Properties predicted by machine learning for real and hypothetical materials:

Calculations on a V(O)^{×} center in Li2SnMoO6 [Pc] (O-rich) with ML-r2SCAN meta-GGA yield a formation energy of 3.47 eV.
Calculations on a (10-11)-oriented Y2Zn2MnSn surface [P3m1] with ML-r2SCAN+rVV10 yield a surface energy of 1.42 J/m².
With ML-r2SCAN meta-GGA, we obtain for a V(Ge)^{×} center in Y2GaRh3Ge4 [P-4m2] (Ge-rich) a formation energy of 1.24 eV.
With ML-r2SCAN meta-GGA, we obtain for amorphous Ca46Si39Co15 oxynitride with 20% N (remark: a learned potential made the glass) a static dielectric constant of 11.0.